Ba₃Mn₂HfO₉ (space group #194) was studied in ML-r²SCAN+U, where its vm equals 3.93 km s⁻¹. Within ML-r²SCAN+rVV10, C₁₆H₁₀CdAs₆Ge₂ (space group #2) is found to have a vm of 2.08 km s⁻¹. Hf₃Au₂Zn (space group #99) was studied in ML-DFT-r2SCAN, where its vm equals 2.18 km s⁻¹. Within ML-DFT-r2SCAN, GaSi₂ (space group #70) is found to have a vm of 4.01 km s⁻¹. GdCo₂B₂C (space group #139) was studied in ML-DFT-r2SCAN, where its vm equals 3.61 km s⁻¹. Within ML-DFT-r2SCAN, SrIr₂SnGe (space group #129) is found to have a vm of 2.29 km s⁻¹. TeNi₆Zn₆ (space group #71) was studied in ML-DFT-r2SCAN, where its vm equals 2.68 km s⁻¹. Within ML-DFT-r2SCAN, Ti₆AlSb₂ (space group #189) is found to have a vm of 3.56 km s⁻¹. ZnPdVO₆ (space group #163) was studied in ML-DFT-r2SCAN, where its vm equals 3.38 km s⁻¹. Within ML-r²SCAN+U, K₂LiFeF₆ (space group #225) is found to have a vm of 3.37 km s⁻¹. MgNi₄Al₃ (space group #166) was studied in ML-DFT-r2SCAN, where its vm equals 4.00 km s⁻¹. Within ML-DFT-r2SCAN, Sr₇Co₃Rh₂N₉ (space group #63) is found to have a vm of 3.25 km s⁻¹. Hf₃Pd₂Rh (space group #99) was studied in ML-DFT-r2SCAN, where its vm equals 1.99 km s⁻¹. Y₂ScCoRh₂ (space group #136) was studied in ML-DFT-r2SCAN, where its vm equals 2.52 km s⁻¹. SrPaAsO₆ (space group #149) was studied in ML-DFT-r2SCAN, where its vm equals 3.05 km s⁻¹. Within ML-DFT-r2SCAN, Ba₃IrPt₂Zn₃ (space group #189) is found to have a vm of 1.78 km s⁻¹.